Machine-learning estimates, not calculations

c-BN, Na_i–Ga_N center / estimated HSE06 (remark: shallow levels aren't counted) / ε(+1/0) − Ev: 2.3 eV
4H-SiC, Va_C–Sb_Si center / ML-predicted HSE06 / binding energy (Sb_Si^+1 + Va_C^+1 -> (Sb_Si–Va_C)^+2, positive if bound): 0.95 eV
diamond cubic Si [Fd-3m], interstitial Cr next to interstitial Fe / ML-HSE06 / binding energy (Cr_i^0 + Fe_i^0 -> (Cr_i–Fe_i)^0, positive if bound): 0.56 eV
baddeleyite-type HfO2, Na_i–Re_Hf center / surrogate HSE06 (remark: shallow levels aren't counted) / ε(+4/+3) − Ev: 1.74 eV
monoclinic ZrO2 [P21/c], Si on O's site next to interstitial Co / ML-predicted HSE06 / binding energy (Si_O^+6 + Co_i^+1 -> (Si_O–Co_i)^+7, positive if bound): -0.62 eV
α-quartz SiO2 [P3221], Ca_Si–Al_Si center / ML-estimated HSE06 / binding energy (Al_Si^-1 + Ca_Si^-2 -> (Al_Si–Ca_Si)^-3, positive if bound): -1.99 eV
Ge-I, Cu_i–Zn_Ge center / ML-predicted HSE06 / binding energy (EF at the CBM, positive if bound): 0.77 eV
c-In2O3, Se_O–Br_O center / surrogate HSE06 / binding energy (neutral defects, positive if bound): 0.22 eV